Estimated by a model fitted to DFT

monoclinic HfO2, complex of substitutional silver on the hafnium sublattice and tantalum substituting for hafnium | surrogate HSE06 (remark: shallow levels aren't counted) | transition level below conduction band (0/-1) 4.19 eV